Predictions of a model fitted to DFT for known or invented materials (not simulated directly):

ML-r2SCAN+U gives sodium indate (NaInO2) [I-42d] a hole effective mass along the c axis of 2.04 mₑ.
ML-DFT-r2SCAN gives HfTa2Ti3Pb2O15 [R3m] a hole effective mass along the c axis of 2.37 mₑ.
ML-r2SCAN+rVV10 gives Tl4BaI6 [I-4] a hole effective mass along the c axis of 1.73 mₑ.
ML-r2SCAN+rVV10 gives Cs2VTe2 [Immm] a hole effective mass along the c axis of 9.8 mₑ.
ML-r2SCAN+rVV10 predicts that Ra3MgPaGe2S9 [R-3c] has a hole effective mass along the c axis of 7.9 mₑ.
ML-r2SCAN+U gives EuRhTeO6 [P3m1] a hole effective mass along the c axis of 7.0 mₑ.
ML-DFT-r2SCAN predicts that Ga5Ge2BiO13 [Pca21] has a hole effective mass along the c axis of 7.5 mₑ.
ML-DFT-r2SCAN gives KZnB3O6 [P-1] a hole effective mass along the c axis of 7.7 mₑ.
ML-DFT-r2SCAN gives ScIrP2O8 [I-4m2] a hole effective mass along the c axis of 5.4 mₑ.
ML-DFT-r2SCAN predicts that Sr3ScIrO6 [R-3c] has a hole effective mass along the c axis of 1.55 mₑ.
ML-r2SCAN+rVV10 predicts that Hg3In2Se6 [C2] has a hole effective mass along the c axis of 0.69 mₑ.
ML-DFT-r2SCAN gives K4ThW4O16 [I41/a] a hole effective mass along the c axis of 15.3 mₑ.
ML-r2SCAN+U predicts that Ra3Ta2PO9 [P-3m1] has a hole effective mass along the c axis of 2.18 mₑ.
ML-r2SCAN+rVV10 gives Ag2TeS3 [Cmc21] a hole effective mass along the c axis of 1.54 mₑ.
ML-DFT-r2SCAN predicts that CaGaAsO [P63mc] has a hole effective mass along the c axis of 4.2 mₑ.
ML-r2SCAN+rVV10 gives Li2MgSnS4 [Pc] a hole effective mass along the c axis of 1.90 mₑ.